- C$_{15}$H$_{10}$BrFO$_2$S (No. 2): ML-r2SCAN+rVV10 hole mass 8.5 m_e
- Ca6Si2Mo5O21 (I-42m): ML-r2SCAN+U+rVV10 hole mass 4.2 m_e